Approximate values from a learned model (not simulated directly):

rutile-type IrO2 (100)/cubic LaP (100) by ML-r2SCAN+rVV10 -> shortest distance across 2.15 Å
tetragonal Sn (100)/tetragonal SrS2 (100) by ML-r2SCAN+rVV10 -> shortest distance across 2.71 Å
orthorhombic SrHfO3 (010)/trigonal SrSb2O6 (11-20) by ML-r2SCAN+rVV10 -> shortest distance across 1.99 Å
fcc Cu (111)/α-Ge3N4 (10-10) by ML-r2SCAN+rVV10 -> shortest distance across 1.93 Å
cubic Ca (111)/tetragonal ThOSe (001) by ML-r2SCAN+rVV10 -> shortest distance across 2.86 Å
orthorhombic InS (100)/rhombohedral Al2O3 (01-12) by ML-r2SCAN+rVV10 -> shortest distance across 2.33 Å
Fm-3m RbCl(110) on Pm-3m BaSnO3(110) by ML-r2SCAN+rVV10 -> shortest distance across 2.63 Å
F-43m ZnTe(110) on P21/m V2O5(001) by ML-r2SCAN+rVV10 -> shortest distance across 2.06 Å
F-43m ZnSe(110) on P6222 CrSi2(10-10) by ML-r2SCAN+rVV10 -> shortest distance across 2.34 Å
antiferroelectric PbZrO3 (100)/orthorhombic PtO2 (110) by ML-r2SCAN+rVV10 -> shortest distance across 1.99 Å
R-3c Ni3C(11-23) on P4/mmm TaRu(111), fit 2 by ML-r2SCAN+rVV10 -> shortest distance across 2.26 Å
trigonal Ta2C (01-11)/orthorhombic PtF4 (010) by ML-r2SCAN+rVV10 -> shortest distance across 1.88 Å
R-3m GeSb2Te4(0001) on I-42d CuInS2(110) by ML-r2SCAN+rVV10 -> shortest distance across 2.91 Å
tetragonal AgAlS2 (101)/tetragonal GeO2 (100) by ML-r2SCAN+rVV10 -> shortest distance across 1.80 Å
rhombohedral KLaTe2 (10-14)/cubic YPt3 (111) by ML-r2SCAN+rVV10 -> shortest distance across 2.71 Å
I-42m Cu2HgSiTe4(110) on P-3m1 CaMg2Bi2(01-11), fit 4 by ML-r2SCAN+rVV10 -> shortest distance across 2.56 Å